Predictions of a model fitted to DFT for possibly hypothetical materials (not simulated directly)

Calculations on Lu₂Sc₈Te₂Pt₃ (space group R3m, no. 160) with ML-r2SCAN meta-GGA yield a bulk over shear modulus of 2.29.
With ML-r2SCAN meta-GGA, we obtain for defect chalcopyrite zinc aluminum telluride a bulk over shear modulus of 1.60.
With ML-r2SCAN meta-GGA, we obtain for Y₂RhIn (space group P6₃/mmc, no. 194) a bulk over shear modulus of 3.31.
With ML-r2SCAN+rVV10, we obtain for LaAlBiSb (space group C222₁, no. 20) a bulk over shear modulus of 1.64.
With ML-r2SCAN+U, we obtain for GaLaPd₂O₆ (space group Pc, no. 7) a bulk over shear modulus of 2.97.
Calculations on Ti₅TaIr₂ (space group P4̄m2, no. 115) with ML-r2SCAN meta-GGA yield a bulk over shear modulus of 3.53.
With ML-r2SCAN+rVV10, we obtain for Ca3Zn2As4 (space group C2/m) a bulk over shear modulus of 1.64.
Calculations on Sr₂PoAs₂O₁₀ (space group P2₁, no. 4) with ML-r2SCAN+rVV10 yield a bulk over shear modulus of 2.11.
With ML-r2SCAN+rVV10, we obtain for chalcopyrite MgGeSb₂ a bulk over shear modulus of 2.34.
With ML-r2SCAN+rVV10, we obtain for Ba₂MgAg₃Bi₄ (space group P4̄m2, no. 115) a bulk over shear modulus of 2.42.
Calculations on 1:2 ordered perovskite Sr₃NiTa₂O₉ with ML-r2SCAN+U yield a bulk over shear modulus of 1.83.
Calculations on Sr₃RuN₃ (space group Cmcm, no. 63) with ML-r2SCAN meta-GGA yield a bulk over shear modulus of 1.82.
Calculations on Hf₁₆Cu₇Ag (space group C2/m, no. 12) with ML-r2SCAN meta-GGA yield a bulk over shear modulus of 2.19.
Calculations on Pd₂WGa (space group P4/mmm, no. 123) with ML-r2SCAN meta-GGA yield a bulk over shear modulus of 2.57.
With ML-r2SCAN meta-GGA, we obtain for Tb3AlTiS7 (space group P63) a bulk over shear modulus of 1.75.
Calculations on Ni₂YbZr (space group P6₃/mmc, no. 194) with ML-r2SCAN meta-GGA yield a bulk over shear modulus of 2.42.
Calculations on Y₂Pt₄GaAl (space group P3̄m1, no. 164) with ML-r2SCAN meta-GGA yield a bulk over shear modulus of 2.92.
Calculations on TmPdPt (space group Pnma) with ML-r2SCAN meta-GGA yield a bulk over shear modulus of 3.14.
With ML-r2SCAN meta-GGA, we obtain for Sc₃Ta₂Ir₂₀Au₁₅ (space group P4/mmm, no. 123) a bulk over shear modulus of 3.07.
With ML-r2SCAN meta-GGA, we obtain for ErMgPd₄Si₄ (space group P4/mmm, no. 123) a bulk over shear modulus of 3.26.
With ML-r2SCAN meta-GGA, we obtain for Zr₅TiNi₆BAs₅ (space group P2₁/m, no. 11) a bulk over shear modulus of 1.86.
Calculations on NdFe₅NiGeB₄ (space group P6₃/mmc, no. 194) with ML-r2SCAN meta-GGA yield a bulk over shear modulus of 1.66.
With ML-r2SCAN meta-GGA, we obtain for Tl2S3 (space group Ia-3) a bulk over shear modulus of 4.93.
With ML-r2SCAN meta-GGA, we obtain for Li₆CrTe₂ (space group P6̄2m, no. 189) a bulk over shear modulus of 1.53.